Output of a DFT surrogate for known or invented materials (not simulated directly)

Task: estimate the ML model of the study of adsorption in HSE06 (starting from r2SCAN's structures) result for a (001)-oriented surface of barium scandium aluminum oxide (Ba2ScAlO5) (Imma).
Answer: adsorption energy of F by HSE06 -0.10 eV

Task: estimate the ML-DFT (r2SCAN) result for tellurium dissolved at low concentration in Nb (P63/mmc).
Answer: heat of solution from its element -0.61 eV

Task: estimate the ML-r2SCAN+D4 result for Gd2SeSO (C2/m).
Answer: bulk modulus 79 GPa

Q: What does ML-r2SCAN+rVV10 with HSE06 band edges give for a film of diplatinum silicide (101) on lead polonide (111) (remark: this method failed a lab check)?
A: The electron barrier is -0.20 eV.

Q: What does ML-r2SCAN+rVV10 give for zinc gallium antimonide (ZnGa3Sb4) (I-42m)?
A: The formation energy is -0.11 eV/atom.

Task: estimate the ML-DFT (r2SCAN) result for germanium dissolved at low concentration in Y (P63/mmc).
Answer: heat of solution from its element -1.36 eV

Q: What does ML-r2SCAN+rVV10 with HSE06 band edges give for gallium antimonide (110) on tin dioxide (100)?
A: The valence offset (film less substrate) is 3.38 eV.

Task: estimate the ML-r2SCAN+rVV10 with HSE06 band edges result for P-3m1 CaCd2As2(0001) on Fm-3m CeO2(111).
Answer: valence offset (film less substrate) 2.79 eV

Q: What does ML-DFT (r2SCAN) give for a (10-14)-oriented surface of magnesium aluminum niobium oxide (MgAl6Nb6O18) (R-3)?
A: The surface energy is 1.77 J/m2.

Q: What does ML-hybrid DFT (HSE06) give for thallium indium tantalum chloride (Tl2InTaCl8) (C2/c)?
A: The estimated band gap is 2.05 eV.

Q: What does ML-r2SCAN+rVV10 give for Ca87N13 glass (2.633 g/cm3) (remark: a learned potential made the glass)?
A: The Young's modulus is 36.7 GPa.

Task: estimate the ML-r2SCAN+rVV10 with HSE06 band edges result for ML zirconium disulfide on a hafnium ditelluride electrode (remark: this method failed a lab check).
Answer: electron barrier 0.26 eV

Task: estimate the ML-hybrid DFT (HSE06) result for CaTlO4B (Ccc2).
Answer: estimated band gap 2.82 eV

Task: estimate the ML-r2SCAN+rVV10 with HSE06 band edges result for a film of platinum(100) on lithium telluride (111), lattice match 2 (remark: this method failed a lab check).
Answer: electron barrier 1.10 eV

Q: What does ML-DFT (r2SCAN) give for palladium rhodium germanide (PdRhGe2) (Pbam)?
A: The estimated band gap is 0.00 eV.

Q: What does ML-DFT (r2SCAN) give for non-crystalline Fe44Al25B31 (remark: a learned potential made the glass)?
A: The formation energy is -0.06 eV/atom.

Q: What does ML-r2SCAN+rVV10 give for C32H16I2N8Sn (P-1)?
A: The estimated band gap is 0.64 eV.

Q: What does ML-hybrid DFT (HSE06) give for Pd substituting for As in strontium gallium arsenide (SrGa2As2) (P2/m) (remark: further charges may be stable)?
A: The transition level above valence band (0/-1) is 0.24 eV.

Task: estimate the ML-hybrid DFT (HSE06) result for amorphous Si58La23Y19 oxynitride with 8% N (remark: a learned potential made the glass).
Answer: estimated gap with tail states 5.06 eV

Q: What does ML-hybrid DFT (HSE06) give for Nb substituting for Hf in hafnium oxide (HfO2) (Pca21) (remark: further charges may be stable)?
A: The transition level above valence band (0/-1) is 4.23 eV.

Task: estimate the ML-r2SCAN+rVV10 with HSE06 band edges result for YNiSb(100) on Na2PtO2(001), lattice match 2.
Answer: valence offset (film less substrate) 2.01 eV

Task: estimate the ML-DFT (r2SCAN) result for the Ni-Ir compound Ni5Ir (P1).
Answer: bulk modulus 231 GPa

Task: estimate the ML-r2SCAN+rVV10 result for Fm-3m YN(100) on Fm-3m Ag(111) (remark: this method failed a lab check).
Answer: work of separation 1.20 J/m²

Q: What does ML-r2SCAN+rVV10 give for bilayer NbRuSe4 (remark: this method failed a lab check)?
A: The work of separation is 0.371 J/m².

Task: estimate the ML-r2SCAN+rVV10 result for the (100) surface of Hg2BeSe3 (Cmc21).
Answer: ionization potential 5.76 eV

Q: What does ML-GW (G0W0 from r2SCAN) give for Sc3AlTa4O16 (P-1)?
A: The estimated band gap is 5.69 eV.

Task: estimate the ML-r2SCAN+U result for barium indium tungsten oxide (Ba2InWO6) (I4/mmm).
Answer: estimated band gap 1.59 eV

Task: estimate the ML-DFT (r2SCAN) result for Ni82B11N7 glass (remark: a learned potential made the glass).
Answer: formation energy 0.05 eV/atom

Q: What does ML-r2SCAN+rVV10 with HSE06 band edges give for Pnma MoGe2(101) on Fm-3m MgO(100) (remark: this method failed a lab check)?
A: The electron barrier is 3.52 eV.

Q: What does ML-r2SCAN with HSE06 band edges give for Ni substituting for vanadium in yttrium vanadium oxide (YVO4) (Cmcm) (in the growth that favours it most) (remark: further charges may be stable)?
A: The formation energy with Fermi level in mid gap is 3.48 eV.

Q: What does ML-HSE06, on the structure from r2SCAN+U give for TiZnGdLaO6 (P21/m)?
A: The electronic permittivity is 4.61.

Task: estimate the ML model of the study of a defect (r2SCAN+rVV10, against HSE06's band edges) result for a Sn interstitial defect in lead selenide (PbSe) (Fm-3m) (remark: further charges may be stable).
Answer: defect's formation energy in mid-gap, under the growth that favours it 1.76 eV